Values estimated by a neural network for known or invented materials (not calculations):

When a trigonal SrMg2Sb2(0001)/cubic AlSb(111)B heterostructure is calculated with ML-r2SCAN+rVV10 with HSE06 band edges, the ΔE_v (SrMg2Sb2 relative to AlSb) is -0.1 eV.
When amorphous Sb38Si20Se28Te14 is calculated with ML-r2SCAN with HSE06's shift (remark: a learned potential made the glass; this method failed a lab check), the estimated optical band gap (Tauc) is 0.7 eV.
When Ru3In2Th6Er6 (P3m1) is calculated with ML-DFT (r2SCAN) (remark: 4f levels left out), the estimated band gap is 0.0 eV.
We ran ML-DFT (r2SCAN) on glassy (HfO2)0.608(GeO2)0.287(Ga2O3)0.105 (remark: a learned potential made the glass) and found that its ε_s is 14.
We ran ML-DFT (r2SCAN) on lithium in silver at 900 K and found that its free energy of grain boundary segregation is -0.1 eV.
We ran ML-DFT (r2SCAN) on a neutral S vacancy in NaLiIn2Hf4S12 (C2/m) (S-rich) and found that its formation energy is 3.0 eV.
When β-Zr2N2S is calculated with ML-r2SCANh, the ε(0) is 21.
When ZnCo2Ni (P4/mmm) is calculated with ML-DFT (r2SCAN), the G-modulus is 78 GPa.
We ran ML-RPBE on the (101) surface plane of MoScSi (Pnma) and found that its RPBE adsorption energy of OH is -2.0 eV.
When cadmium in titanium at 450 K is calculated with ML-DFT (r2SCAN), the free energy of grain boundary segregation is -0.3 eV.
We ran ML-DFT (r2SCAN) on KRb2SbF6 (R3) and found that its r2SCAN high-frequency relative permittivity is 2.2.
When Pb4CaSr12Cl2O4 (P2_1/c) is calculated with ML-r2SCAN+rVV10, the ΔE_f is -1.8 eV/atom.
When glassy (B2O3)0.329(SiO2)0.571(Ta2O5)0.1 is calculated with ML-DFT (r2SCAN) (remark: a learned potential made the glass), the ε_s is 4.9.
When a neutral O vacancy (V_O) in PbHf3O8 (P1) (O-rich growth conditions) is calculated with ML-DFT (r2SCAN), the formation energy is 2.2 eV.
When the (111) surface plane of SnBeAsP (Cc) is calculated with ML-r2SCAN+rVV10, the surface energy per unit area is 1.1 J m-2.
We ran ML-r2SCAN+rVV10 on glassy Al0.78Si0.14La0.08O0.886N0.456 (remark: a learned potential made the glass) and found that its ρ is 3.5 g/cm3.
We ran ML-r2SCAN and PBEsol+U on Dy16O25 (P1) and found that its high-frequency dielectric constant ε_∞ is 4.1.
When amorphous Fe52Y36Co12 is calculated with ML-DFT (r2SCAN) (remark: a learned potential made the glass), the ρ is 6.0 g/cm3.
We ran ML-DFT (r2SCAN) on the (101) surface of SrPd4O5 (I4/m) and found that its E_vac − E_F is 4.0 eV.
When PdMgCa2Sr (P4/mmm) is calculated with ML-DFT (r2SCAN), the plasma energy ħω_p is 3.7 eV.
When a Cl substitutional on Se (Cl_Se) in Zn3SeTe2 (P2_1/m) (in the growth limit that most favours this defect) is calculated with ML-r2SCAN with HSE06 band edges (remark: further charges may be stable), the formation energy with the Fermi level at midgap is 0.7 eV.
We ran ML-r2SCAN with HSE06 band edges on the HfRu/CdTe(001) metal-semiconductor junction (remark: this method failed a lab check) and found that its barrier height Φ_Bn is 0.5 eV.
We ran ML-r2SCAN with HSE06 band edges on C on Te's site in C2Te2O5(TeO3)2 (P21/c) (in the growth that favours it most) (remark: further charges may be stable) and found that its formation energy with the Fermi level at midgap is 2.7 eV.
When monoclinic GdNbO4(010) contacted by cubic HfB12(100) is calculated with ML-r2SCAN+rVV10 with HSE06 band edges (remark: this method failed a lab check; 4f levels left out), the barrier height Φ_Bn is 0.7 eV.
When the hexagonal LiO(11-20)/orthorhombic PbZrO3(100) interface, coincidence cell 3 is calculated with ML-r2SCAN+rVV10 (remark: this method failed a lab check), the work of interfacial separation is 0.9 J m-2.
We ran ML-DFT (PBEsol) on Co4CeB (R3m) and found that its intrinsic resistivity at 300 K is 59 micro-ohm cm.
When the (01-13) surface of Y2BaC2 (P-3m1) is calculated with ML-r2SCAN+rVV10, the E_vac − E_F is 2.4 eV.
When the interface between Ru(0001) and YPO4(100) is calculated with ML-r2SCAN+rVV10 (remark: this method failed a lab check), the work of separation (WoS) is 1.0 J m-2.
When the hexagonal NbGe2(0001)/orthorhombic Ba2PdF6(100) interface is calculated with ML-r2SCAN+rVV10 (remark: this method failed a lab check), the work of interfacial separation is 1.0 J m-2.
When Zn vacancy diffusion in strontium zinc oxide (P3_121) (ion charge: 2, path: the easiest) is calculated with ML-r2SCAN on a learned potential's paths, the migration energy is 1.8 eV.
We ran ML-GW (G0W0 from HSE06) on In2CuO4 (Fd-3m) and found that its estimated band gap is 2.4 eV.
When Ag3NiNb2O8 (P1) is calculated with ML-r2SCAN+U, the G-modulus is 41 GPa.